Within ML-r²SCAN+rVV10, the Zn(10-10)–1L PbI2 interface is found to have a unrelaxed work of separation of 0.3 J/m².

monolayer MoS2 on NbN(100) was studied in ML-r²SCAN+rVV10, where its unrelaxed work of separation equals 1.2 J/m².

Within ML-r²SCAN+rVV10, the IrTe2–1L InSe interface is found to have a unrelaxed work of separation of 0.3 J/m².

Within ML-r²SCAN+rVV10, the Fe(110)–1L PtSe2 interface is found to have a unrelaxed work of separation of 1.8 J/m².